Estimates, from a fitted model

For each compound: ML-estimated melting temperature [kelvin]; ML-estimated bulk modulus [gigapascals]; ML-estimated volume per atom [Å³]; ML-estimated formation enthalpy [eV/atom]; ML-estimated Debye temperature [K]
neodymium praseodymium oxide Nd₁.₉Pr₀.₁O₃: 2373, 137, 16.1, -3.7, 362
LaLiS2: 1717, 54, 22, -2.1, 315
GaTe₃Cl₁₅: 424, 10.9, 30, -0.8, 146
LiAu₂.₇Cu₀.₃ intermetallic: 1173, 118, 15.5, -0.31, 192
potassium rubidium palladium chloride K₂Rb₂PdCl₈: 666, 14.5, 30, -1.7, 169
gallium cobalt sulfide Ga₂CoS₄: 1382, 43.4, 19.9, -0.8, 286
scandium silicide ScSi₃: 1342, 102, 16.0, -0.39, 589
PdSr₂ intermetallic: 974, 28.6, 34, -0.44, 169
Be3As2: 1766, 83, 14.3, -0.28, 495
Cs₂GeP₂Se₆: 791, 14.1, 32, -0.65, 137
Cu2Sn: 957, 103, 15.4, -0.05, 289
Cu₂MgRb₄H₂O₆: 997, 40.1, 16.0, -1.5, 265
Sr3W4S2O21: 1200, 52, 13.9, -2.4, 288
chromium palladium silicide CrPdSi: 1513, 142, 14.1, -0.44, 366
ZrMnNi₂Pt intermetallic: 1633, 164, 14.4, -0.59, 311
Rb₂SCl₆: 759, 16.0, 27, -1.2, 177
manganese phosphide MnP₂: 1405, 137, 13.3, -0.46, 709
MnFeNi₂ intermetallic: 1542, 139, 12.0, -0.14, 405
palladium lead fluoride PdPb₂F₆: 995, 60, 15.6, -2.1, 214
zirconium indium fluoride Zr₃In₂F₁₈: 1171, 53, 13.7, -3.5, 371
Na3InH8O7: 689, 33.9, 9.6, -1.4, 390
CaGe2V2O8: 1728, 104, 12.2, -2.5, 471
RbAsS₂: 698, 14.4, 29, -0.74, 165
tantalum selenide TaSe: 2031, 84, 18.9, -0.67, 239